Machine-learning estimates, not calculations

surrogate HSE06 predicts that a substitutional tin impurity at the silicon site neighboring a substitutional strontium impurity at the silicon site in alpha-quartz SiO2 has an association energy for Sn(Si)⁰ + Sr(Si)⁻ → (Sn(Si)–Sr(Si))⁻ (isolated defects minus complex) of 0.36 eV.
surrogate HSE06 predicts that Sb on Ge's site next to interstitial Cu in diamond-cubic Ge in Fd-3m has an association energy for Sb(Ge)⁺ + Cu(i)⁺ → (Sb(Ge)–Cu(i))²⁺ (isolated defects minus complex) of -0.32 eV.
ML-estimated r2SCAN predicts that diffusion of the Zn(Nb)-V(Nb) complex in bcc Nb has a migration barrier of 1.02 eV.
surrogate HSE06 gives a substitutional iron impurity at the magnesium site neighboring a substitutional scandium impurity at the magnesium site in MgO in #225 (remark: shallow levels aren't counted) a charge-state transition level (−/0) referenced to the VBM of 6.33 eV.
ML-estimated HSE06 gives Y on Ge's site next to Zr on Ge's site in α-quartz GeO2 in P3121 an association energy for Y(Ge)⁺ + Zr(Ge)⁰ → (Y(Ge)–Zr(Ge))⁺ (isolated defects minus complex) of 0.7 eV.
ML-HSE06 predicts that a substitutional carbon impurity at the oxygen site neighboring an oxygen interstitial in baddeleyite (ZrO2) (remark: shallow levels aren't counted) has a charge-state transition level (0/2+) referenced to the VBM of 3.42 eV.
ML-estimated HSE06 predicts that a substitutional beryllium impurity at the hafnium site neighboring a substitutional indium impurity at the hafnium site in ferroelectric orthorhombic HfO2 has an association energy for Be(Hf)²⁻ + In(Hf)⁻ → (Be(Hf)–In(Hf))³⁻ (isolated defects minus complex) of -0.07 eV.
estimated HSE06 predicts that Sr on B's site next to a vacancy of B in h-BN in P63/mmc (remark: shallow levels aren't counted) has a charge-state transition level (3−/2−) referenced to the VBM of 4.83 eV.
ML-predicted HSE06 gives a substitutional chlorine impurity at the tellurium site neighboring a substitutional oxygen impurity at the tellurium site in zinc blende CdTe an association energy for n-type limit, EF = Ec (isolated defects minus complex) of 0.2 eV.
surrogate HSE06 gives a substitutional manganese impurity at the hafnium site neighboring a substitutional selenium impurity at the oxygen site in ordered Hf0.5Zr0.5O2 in #7 (ordered alloy) an association energy for Mn(Hf)⁺ + Se(O)⁶⁺ → (Mn(Hf)–Se(O))⁷⁺ (isolated defects minus complex) of 1.14 eV.
ML-predicted HSE06 predicts that a substitutional calcium impurity at the tin site neighboring a substitutional silicon impurity at the tin site in rutile SnO2 in #136 (remark: shallow levels aren't counted) has a charge-state transition level (−/0) referenced to the VBM of 1.08 eV.
ML-estimated HSE06 predicts that a substitutional iron impurity at the aluminum site neighboring a substitutional silicon impurity at the aluminum site in 2H-AlN has an association energy for neutral defects (isolated defects minus complex) of 2.9 eV.